K$_{4}$Y$_{3}$Ge$_{3}$O$_{12}$Cl in P$\bar{4}$3n, #218 by ML-r2SCAN meta-GGA → longitudinal e$_{max}$ 0.12 C/m²
La$_{2}$CuBiS$_{5}$ in Ima2, #46 by ML-r2SCAN meta-GGA → longitudinal e$_{max}$ 1.61 C/m²
Eu$_{2}$MnTh$_{2}$O$_{7}$ in P$\bar{4}$2$_{1}$m, #113 by ML-PBEsol+U → longitudinal e$_{max}$ 0.20 C/m²
NaY$_{3}$SnS$_{7}$ in P2$_{1}$2$_{1}$2$_{1}$, #19 by ML-r2SCAN meta-GGA → longitudinal e$_{max}$ 0.49 C/m²